Machine-learning estimates, not calculations

## Pd₅B₂ (201) [C2/c] covered by Ni₃B (010) [Pnma]
surrogate r2SCAN+rVV10 results
work of separation (WoS): 4.32 J/m2

## TmIn₃ (111) [Pm3̄m] covered by LaCu₂ (0001) [P6/mmm]
surrogate r2SCAN+rVV10 results
work of separation (WoS): 2.24 J/m2

## Pb (111) [Fm3̄m] covered by VN (100) [Fm3̄m]
surrogate r2SCAN+rVV10 results
work of separation (WoS): 0.87 J/m2

## Pd₂Ge (112̄1) [P6̄2m] covered by Bi₃Se₄ (0001) [R3̄m]
surrogate r2SCAN+rVV10 results
work of separation (WoS): 0.96 J/m2

## InP (110) [F4̄3m] covered by Ni₃Se₂ (101̄1) [R32]
surrogate r2SCAN+rVV10 results
remark: this method failed a lab check: work of separation
work of separation (WoS): 0.85 J/m2

## V₃Si (111) [Pm3̄n] covered by TaRu (110) [P4/mmm]
surrogate r2SCAN+rVV10 results
work of separation (WoS): 4.55 J/m2

## Y₄C₅ (010) [Pbam] covered by Tm (0001) [P6₃/mmc]
surrogate r2SCAN+rVV10 results
work of separation (WoS): 2.99 J/m2

## SrHg (100) [Pm3̄m] covered by TiSi₂ (010) [Cmcm]
surrogate r2SCAN+rVV10 results
work of separation (WoS): 1.9 J/m2

## Ag (100) [Fm3̄m] covered by CaTi₂O₄ (001) [Cmcm]
surrogate r2SCAN+rVV10 results
work of separation (WoS): 1.62 J/m2

## BaO₂ (001) [I4/mmm] covered by RuB₂ (110) [Pmmn]
surrogate r2SCAN+rVV10 results
remark: this method failed a lab check: work of separation
work of separation (WoS): 2.88 J/m2

## Hf₂Ge (112) [I4/mcm] covered by CoSi₂ (110) [Fm3̄m]
surrogate r2SCAN+rVV10 results
work of separation (WoS): 3.81 J/m2

## Pm-3m Ti3InN(111) on Fd-3m LaNi2(111)
surrogate r2SCAN+rVV10 results
work of separation (WoS): 2.53 J/m2

## K₂O (111) [Fm3̄m] covered by NaMgF₃ (010) [Pnma]
surrogate r2SCAN+rVV10 results
work of separation (WoS): 0.68 J/m2

## Sr (111) deposited on β-gallia-structured Ga₂O₃ (010)
surrogate r2SCAN+rVV10 results
remark: this method failed a lab check: a work of adhesion's change between two substrates
interfacial cleavage energy: 2.95 J/m2

## Fm-3m Co2MnSn(111) on Pnma PtSi(101)
surrogate r2SCAN+rVV10 results
work of separation (WoS): 3.71 J/m2

## Fm-3m CaS(100) on I-4 ZnAl2Se4(100)
surrogate r2SCAN+rVV10 results
work of separation (WoS): 0.25 J/m2